## (103)-oriented V$_{3}$Te$_{2}$ surface in No. 139
ML-RPBE results
adsorption energy of OH calculated with the RPBE functional: -0.79 eV

## 2L-Bi$_{2}$SeS$_{2}$
ML-r2SCAN+rVV10 results
remark: this method failed a lab check
interfacial work of separation: 0.273 J/m²